Cd4 Mg1 S5 in R3m, no. 160 by ML-r2SCAN meta-GGA => r²SCAN bandgap excluding SOC 1.86 eV
Cd2GeSe4 in I-42m by ML-r2SCAN meta-GGA => r²SCAN bandgap excluding SOC 1.70 eV